Surrogate-model predictions

The P-Hf pair (P$_{\mathrm{O}}$–Hf$_{\mathrm{In}}$) in c-In$_2$O$_3$ was studied in ML-predicted HSE06, where its binding energy (positive if they attract) (between neutral defects) equals 0.87 eV.
Within ML-r2SCAN, diffusion of As-site F via As vacancies in GaAs (1- charge state) is found to have a migration barrier of 2.48 eV.
Within ML-estimated HSE06, the Zr-Ta pair (Zr$_{\mathrm{Al}}$–Ta$_{\mathrm{Al}}$) in α-Al$_2$O$_3$ (remark: shallow levels aren't counted) is found to have a transition level below conduction band (+1/0) of 2.33 eV.
Within ML-HSE06, the Lu-Ba pair (Lu$_{\mathrm{Hf}}$–Ba$_{\mathrm{Zr}}$) in monoclinic HfZrO$_4$ (No. 7) (an ordered alloy) (remark: shallow levels aren't counted) is found to have a transition level above valence band (-1/-3) of 1.73 eV.
W diffusing interstitially in zinc-blende ZnS (4+ charge state) was studied in estimated HSE06, where its migration barrier equals 1.5 eV.
Mo on B's site next to Re on B's site in h-BN (P63/mmc) was studied in estimated HSE06 (remark: shallow levels aren't counted), where its transition level below conduction band (0/-1) equals 1.27 eV.
Within ML-HSE06, the Sc-N pair (Sc$_{\mathrm{Be}}$–N$_{\mathrm{O}}$) in wurtzite BeO (remark: shallow levels aren't counted) is found to have a transition level below conduction band (+1/0) of 7.83 eV.
The Mn-As pair (Mn$_{\mathrm{i}}$–As$_{\mathrm{Zn}}$) in ZnO was studied in ML-HSE06, where its binding energy (positive if they attract) (As_Zn(+1) + Mn_i(+1) → As_Zn–Mn_i(+2)) equals 0.24 eV.
The K-Fe pair (K$_{\mathrm{i}}$–Fe$_{\mathrm{i}}$) in Si was studied in ML-HSE06 (remark: shallow levels aren't counted), where its transition level above valence band (+2/+1) equals 0.35 eV.
Within ML-HSE06, a nitrogen divacancy (V$_{\mathrm{N}}$–V$_{\mathrm{N}}$) in AlN (remark: shallow levels aren't counted) is found to have a transition level above valence band (+2/+1) of 3.36 eV.
Pt diffusing interstitially in InP (neutral charge state) was studied in surrogate r2SCAN, where its migration barrier equals 0.73 eV.
Ru diffusing interstitially in ZnTe (3+ charge state) was studied in estimated HSE06, where its migration barrier equals 1.35 eV.
Within ML-predicted r2SCAN, Cu diffusing interstitially in α-quartz GeO$_2$ (neutral charge state) is found to have a migration barrier of 0.27 eV.
The vacancy-Sn pair (V$_{\mathrm{C}}$–Sn$_{\mathrm{Si}}$) in 4H-SiC (No. 186) was studied in estimated HSE06, where its binding energy (positive if they attract) (Fermi level at mid-gap) equals 1.42 eV.
Within ML-HSE06, the N-Si pair (N$_{\mathrm{i}}$–Si$_{\mathrm{Ge}}$) in Ge is found to have a binding energy (positive if they attract) (Si_Ge(0) + N_i(-1) → Si_Ge–N_i(-1)) of 0.54 eV.
The Si-N pair (Si$_{\mathrm{Ti}}$–N$_{\mathrm{O}}$) in rutile TiO$_2$ was studied in ML-predicted HSE06, where its binding energy (positive if they attract) (N_O(+4) + Si_Ti(0) → N_O–Si_Ti(+4)) equals 0.89 eV.
As on Hf's site next to interstitial Ni in HfO2 (Pca21) was studied in surrogate HSE06, where its binding energy (positive if they attract) (As_Hf(+1) + Ni_i(+2) → As_Hf–Ni_i(+3)) equals 0.32 eV.
Within estimated r2SCAN, W migration by the vacancy mechanism in GaN (P63mc) (wurtzite, on Ga's site, paired with a vacancy of Ga, charge 0) is found to have a migration barrier of 2.91 eV.
The Sr-C pair (Sr$_{\mathrm{Zr}}$–C$_{\mathrm{Zr}}$) in monoclinic ZrO$_2$ (No. 14) was studied in ML-predicted HSE06, where its binding energy (positive if they attract) (C_Zr(+1) + Sr_Zr(0) → C_Zr–Sr_Zr(+1)) equals 1.73 eV.
The Zn-Na pair (Zn$_{\mathrm{Ti}}$–Na$_{\mathrm{Sr}}$) in tetragonal SrTiO$_3$ (No. 140) was studied in ML-HSE06, where its binding energy (positive if they attract) (Na_Sr(-1) + Zn_Ti(0) + h⁺ → Na_Sr–Zn_Ti(0)) equals 0.29 eV.
Interstitial O next to interstitial vanadium (V, which isn't a vacancy) in α-quartz SiO2 (P3221) was studied in surrogate HSE06, where its binding energy (positive if they attract) (O_i(-2) + vanadium_i(+1) → O_i–vanadium_i(-1)) equals 3.39 eV.
Within ML-predicted HSE06, the Re-F pair (Re$_{\mathrm{Ce}}$–F$_{\mathrm{O}}$) in ceria (CeO$_2$) is found to have a binding energy (positive if they attract) (F_O(+1) + Re_Ce(+3) → F_O–Re_Ce(+4)) of -0.12 eV.
Within ML-predicted r2SCAN, Pt diffusing interstitially in ordered crystalline InGaZnO$_4$ (neutral charge state) is found to have a migration barrier of 1.26 eV.
Within surrogate r2SCAN, N diffusing interstitially in rutile SnO$_2$ (2+ charge state) is found to have a migration barrier of 1.14 eV.